Estimated by a model fitted to DFT

ML-estimated r2SCAN+rVV10 predicts that LaMg2 (111) (Fd-3m) deposited on Tl (10-11) (P63/mmc) has a work of separation of 1.68 J/m².